Machine-learning estimates for materials that may not exist (not simulated directly)

Calculations on cubic BiIrMnTi in #216 with ML-hybrid DFT (HSE06) yield an estimated bandgap of 0.00 eV.